Surrogate-model predictions

formula & symmetry & system & functional & remark & result \\
\hline
zinc-blende Si0.5Ge0.5 & - & vacancy-C pair (V_Ge–C_i), ordered alloy & ML-HSE06 & - & binding energy (positive if they attract) (v_Ge(0) + C_i(+1) → v_Ge–C_i(+1)) 3.06 eV \\
h-BN & P63/mmc & P on B's site next to interstitial Fe & estimated HSE06 & shallow levels aren't counted & transition level above valence band (+2/+1) 1.72 eV \\
α-Al2O3 & R-3c & Br on O's site next to Si on Al's site & ML-estimated HSE06 & shallow levels aren't counted & transition level below conduction band (-2/-4) 0.05 eV \\
zirconium oxide & No. 137 & vacancy-assisted diffusion of substitutional As on O sites, tetragonal, q=+1 & estimated r2SCAN & - & migration barrier 2.23 eV \\
beta-trisilicon tetranitride & - & vacancy-Na pair (V_N–Na_i) & surrogate HSE06 & shallow levels aren't counted & transition level above valence band (0/-1) 3.92 eV \\
hexagonal lanthanum(III) oxide & No. 164 & B-N pair (BLa–NO) & estimated HSE06 & - & binding energy (positive if they attract) (B_La(0) + N_O(+2) → B_La–N_O(+2)) 1.4 eV \\
ferroelectric orthorhombic hafnium dioxide & - & In-H pair (In_Hf–H_i) & ML-predicted HSE06 & - & binding energy (positive if they attract) (In_Hf(0) + H_i(+1) → In_Hf–H_i(+1)) 0.19 eV \\
bixbyite scandium(III) oxide & - & Ge-Zr pair (GeSc–ZrSc) & ML-HSE06 & - & binding energy (positive if they attract) (Ge_Sc(-1) + Zr_Sc(+1) → Ge_Sc–Zr_Sc(0)) 0.42 eV \\